Values estimated by a neural network.

Na2SiTe in I-42d, Te-on-Si antisite defect; ML-HSE06 (remark: further charges may be stable); transition level above valence band (+1/0): 0.55 eV
Bi4Te2S in R3; ML-r²SCAN; shear modulus: 12.9 GPa